Estimated by a model fitted to DFT

{"compound": "SiC", "system": "+1 state of C-site Au with an adjacent C vacancy, 4H", "method": "estimated r2SCAN", "migration enthalpy [eV]": 4.11}
{"compound": "HfO2", "space_group": "Pca21", "system": "La on the Hf site beside Cu at a Hf site", "method": "ML-predicted HSE06", "binding energy (positive if they attract) (Cu_Hf(-3) + La_Hf(-1) → Cu_Hf–La_Hf(-4)) [eV]": -0.04}
{"compound": "monoclinic ZrO2", "space_group": "P21/c", "system": "Hf occupying one Zr site and Na substituting for Zr on neighbouring sites", "method": "estimated HSE06", "remark": "shallow levels aren't counted", "energy of the -1/-3 transition above the valence band top [eV]": 1.63}